# Output of a DFT surrogate (not first-principles results)

At the ML-r²SCAN level, the (001) surface of HfFe2SbPd2O2 (C2/m) shows a work function of 4.76 eV.
At the ML-r2SCAN with HSE06 band edges level, Pd2As/AlN(0001) (remark: this method failed a lab check) shows an electron barrier of 2.50 eV.
According to ML-r²SCAN, a single silicon impurity atom in body-centered cubic columbium has a heat of solution from its element of -1.10 eV.
According to ML-r2SCAN+rVV10, HgCdTe2(100) [zincblende (110)] on Y2Ge3(100) [I-43d] (remark: this method failed a lab check) has a work of separation of 1.09 J/m².
At the ML-r2SCAN+rVV10 level, monolayer phosphorene on Ru(0001) shows a unrelaxed work of separation of 3.80 J/m².
According to ML-r2SCAN+U on a learned potential's paths, mercury diffusing interstitially in monoclinic mercuric molybdate (HgMoO4) (P2/c) (ion charge: 3, path: the easiest) has a migration barrier of 0.51 eV.
According to ML-r2SCAN+D3, a-Ge0.35Si0.06Sb0.05Te0.11Se0.43 (remark: a learned potential made the glass) has a formation energy of -0.13 eV/atom.
At the ML-r²SCAN level, tetragonal BaCdSbF (P4/nmm) shows a static dielectric constant of 18.1.
According to an ML model of the study of a defect (r2SCAN+rVV10, against HSE06's band edges), the H_i defect in orthorhombic LaTeI (Pmmn) (remark: further charges may be stable) has a defect's formation energy in mid-gap, under the growth that favours it of 1.66 eV.
At the ML-r2SCAN+rVV10 with HSE06 band edges level, the La(111)/Y2SiO5(−111) interface shows an electron barrier of 1.80 eV.
According to ML-HSE06 with spin–orbit coupling, AlAs0.875Sb0.125/In0.5Al0.5P on Si(110) (remark: this method failed a lab check) has an electron barrier from the first layer into the second of 0.15 eV.
At the ML-r²SCAN level, a (1 0 1) slab of orthorhombic AcIn2O6 (Pnma) shows a work function of 5.73 eV.
According to ML-r2SCAN+rVV10, monoclinic AgHgGaTe3 (Cm) has a mean lattice thermal conductivity with one isotope of each element at 300 K by the Boltzmann equation in r2SCAN of 0.71 W/(m K).
At the ML-r2SCAN+rVV10 level, Ti(10-10) on fcc Co(100) (remark: this method failed a lab check) shows a work of separation of 4.88 J/m².
At the ML-r²SCAN level, tetragonal Sr7Ca8MgSi8 (I-4m2) shows a bulk modulus of 36.1 GPa.
At the ML-r2SCAN+U+rVV10 level, Rb2MnHgCl6 (I4122) (remark: without LO-TO splitting) shows a highest zone-center phonon frequency of 292 cm⁻¹.
According to ML-r2SCAN+rVV10, a (31-42) slab of rhombohedral Ca2BiInO6 (R-3) has an ionization potential of 5.50 eV.
According to ML-r²SCAN, orthorhombic Ac3S4 (Cmmm) has a mean linear thermal expansion at 300 K of 9.6 ppm/K.
At the ML-r2SCAN, from the Fermi surface level, orthorhombic La3Au4Si4 (Immm) shows a mean plasma frequency of 3.04 eV.
At the ML-HSE06 level, a (1 1 0) slab of cubic calcium monotelluride (CaTe) (Fm-3m) (from the bulk band edges) shows an ionization potential of 5.02 eV.
According to ML-r2SCAN+rVV10, tetragonal Cs3KTe2 (P-4m2) has a mean electron effective mass of 0.33 electron masses.
According to ML-r²SCAN, a (3 3 1) slab of cubic Ca3Tl (Fm-3m) has a surface energy of 0.54 J/m².
At the ML-HSE06 with spin–orbit coupling level, the MgSTe (Te fraction 0.6875)/Zn0.5Cd0.5Se0.375Te0.625 interface (substrate: InAs(001)) (remark: this method failed a lab check) shows a hole barrier from the first layer into the second of -0.51 eV.
According to ML-r2SCAN+rVV10 with HSE06 band edges, the Mg(0001)/brookite-structured TiO2(110) interface has an electron barrier of 0.24 eV.
At the ML-r²SCAN level, cubic Zr4WZn3 (Im-3m) shows a bulk modulus of 126 GPa.
According to ML-r²SCAN, Ag8Al8PoS15 (C2) has a shear modulus of 19.6 GPa.
At the ML-r²SCAN level, the (01-12) surface of Ag24S8ClF7 (R3) shows an ionization potential of 5.88 eV.
According to an ML model of a learned potential, a-SiYTaOxNy (Si:Y:Ta = 63:22:15, O:N = 77:23) has a density of 4.05 g/cm³.
According to ML-r2SCAN+rVV10, C13H14O2 (P21) has an estimated band gap of 3.47 eV.
At the ML-r2SCAN+rVV10 level, Na4AlNH4 (Imm2) shows a shear modulus of 16.5 GPa.
According to ML-r2SCAN+rVV10, orthorhombic KHg(CN)2I (Cmcm) has a formation energy of -0.22 eV per atom.
According to ML-PBEsol, monoclinic Ra4Pt5Cd (C2/m) has a formation energy of -0.55 eV per atom.